Estimated by a model fitted to DFT

Pm-3m LuPd(110) on Fd-3m Lu2Ti2O7(110) by estimated r²SCAN+rVV10 (remark: this method failed a lab check: work of separation) => work of separation W_sep 1.93 J m⁻²
interface between Pb(001) and SnO2(101) (rutile structure) by estimated r²SCAN+rVV10 (remark: this method failed a lab check: a work of adhesion's change between two substrates) => work of separation W_sep 1.02 J m⁻²
NbB2(11-20) [P6/mmm]/CsN3(100) [I4/mcm] interface by estimated r²SCAN+rVV10 (remark: this method failed a lab check: work of separation) => work of separation W_sep 0.84 J m⁻²
HgIn(10-14) [R-3m]/AgGaS2(101) [I-42d] interface by estimated r²SCAN+rVV10 (remark: this method failed a lab check: work of separation) => work of separation W_sep 0.92 J m⁻²
interface between La(001) and V-terminated V3Si(111) (A15 structure) by estimated r²SCAN+rVV10 (remark: this method has passed no lab check, and failed one on pairs that react) => work of separation W_sep 2.75 J m⁻²
Ca4P2O(110) [I4/mmm]/AgCu2PS4(010) [Pmn2_1] interface by estimated r²SCAN+rVV10 => work of separation W_sep 0.62 J m⁻²
KF(100) [Fm-3m]/DyCl3(001) [Cmcm] interface by estimated r²SCAN+rVV10 => work of separation W_sep 0.14 J m⁻²
SrTl(110) [Pm-3m]/CuGaS2(101) [I-42d] interface by estimated r²SCAN+rVV10 (remark: this method failed a lab check: work of separation) => work of separation W_sep 1.46 J m⁻²
ZnIn2Se4(100) [I-4]/C(100) [Fd-3m] interface by estimated r²SCAN+rVV10 => work of separation W_sep 1.55 J m⁻²
CrN(100) [Fm-3m]/CdZnTe2(100) [P-4m2] [zincblende (110)] interface by estimated r²SCAN+rVV10 => work of separation W_sep 0.54 J m⁻²
I4/mcm Mo2B(001) on F-43m ZnSe(110) by estimated r²SCAN+rVV10 (remark: this method failed a lab check: work of separation) => work of separation W_sep 2.28 J m⁻²
Co2FeAl(110) [Fm-3m]/NbN(10-10) [P-6m2] interface by estimated r²SCAN+rVV10 => work of separation W_sep 2.78 J m⁻²